Machine-learning estimates for known or invented materials:

ML-r2SCAN predicts that FrHIF7 in P-1 has a Debye-averaged speed of sound of 1.34 km s⁻¹.
ML-r2SCAN gives Hf2VRu5B2 in P4/mbm a Debye-averaged speed of sound of 3.88 km s⁻¹.
ML-r2SCAN predicts that Cs2Rb4Ti5Ga5Cu2 in C2/m has a Debye-averaged speed of sound of 1.90 km s⁻¹.
ML-r2SCAN gives intermetallic CaIn4Zn2 in Cmmm, No. 65 a Debye-averaged speed of sound of 1.51 km s⁻¹.
ML-r2SCAN predicts that intermetallic Fe2CoRu in Cmcm, No. 63 has a Debye-averaged speed of sound of 3.52 km s⁻¹.
ML-r2SCAN gives Ag3SnCl7 (silver tin chloride) in Cm, No. 8 a Debye-averaged speed of sound of 1.46 km s⁻¹.
ML-r2SCAN+rVV10 gives V3TaTe2Se4S2 in P3m1, No. 156 a Debye-averaged speed of sound of 2.17 km s⁻¹.
ML-r2SCAN predicts that Ba4GeO3 in Cmcm, No. 63 has a Debye-averaged speed of sound of 2.33 km s⁻¹.
ML-r2SCAN gives intermetallic Ni5Ru in P4/mmm, No. 123 a Debye-averaged speed of sound of 3.73 km s⁻¹.
ML-r2SCAN gives Hf5Sn3B (hafnium tin boride) in Cc, No. 9 a Debye-averaged speed of sound of 2.88 km s⁻¹.
ML-r2SCAN predicts that intermetallic V2Mo3Al in P-31m, No. 162 has a Debye-averaged speed of sound of 3.79 km s⁻¹.
ML-r2SCAN predicts that beta-NaHSO4 has a Debye-averaged speed of sound of 2.85 km s⁻¹.
ML-r2SCAN+U gives Ra2CeTaO6 (radium cerium tantalum oxide) in C2/m, No. 12 a Debye-averaged speed of sound of 2.67 km s⁻¹.
ML-r2SCAN gives PbTa2O6 (lead tantalum oxide) in Cccm, No. 66 a Debye-averaged speed of sound of 3.10 km s⁻¹.
ML-r2SCAN+rVV10 predicts that intermetallic Tb3Zr4Sn14Bi16 in C2/m, No. 12 has a Debye-averaged speed of sound of 2.13 km s⁻¹.
ML-r2SCAN gives intermetallic Ta6Nb7Fe2 in Cmmm, No. 65 a Debye-averaged speed of sound of 2.35 km s⁻¹.
ML-r2SCAN gives intermetallic LuV2Zn4 in I4/mmm, No. 139 a Debye-averaged speed of sound of 3.19 km s⁻¹.
ML-r2SCAN gives intermetallic Ti5Rh4Pd in Pmmm, No. 47 a Debye-averaged speed of sound of 3.04 km s⁻¹.
ML-r2SCAN gives AuHf3CN in P-3m1, No. 164 a Debye-averaged speed of sound of 3.00 km s⁻¹.
ML-r2SCAN predicts that Y3Sc2Ge12Pd in P-31m has a Debye-averaged speed of sound of 2.95 km s⁻¹.
ML-r2SCAN gives intermetallic YbPdZn2 in Cmcm, No. 63 a Debye-averaged speed of sound of 1.82 km s⁻¹.
ML-r2SCAN gives VRu4B4 (vanadium ruthenium boride) in I4_1/acd, No. 142 a Debye-averaged speed of sound of 4.70 km s⁻¹.
ML-r2SCAN predicts that Cu2ZnGe in R-3m has a Debye-averaged speed of sound of 2.11 km s⁻¹.
ML-r2SCAN gives YIrPdGe2 in Cm a Debye-averaged speed of sound of 2.48 km s⁻¹.